Values estimated by a neural network (not calculations):

When Fm-3m LiH(100) on P-3m1 HfS2(0001) is calculated with ML-r2SCAN+rVV10 (remark: this method failed a lab check), the ideal work of separation is 0.28 J/m^2. When Fd-3m TiW(100) [bcc (100)] on P-1 HfZrO4(101) [baddeleyite (-101)] is calculated with ML-r2SCAN+rVV10 (remark: this method failed a lab check), the ideal work of separation is 2.31 J/m^2.